MnSb4OS6 (C2/m) was studied in ML-r2SCAN+rVV10, where its largest spin moment within a sphere equals 4.24 μB.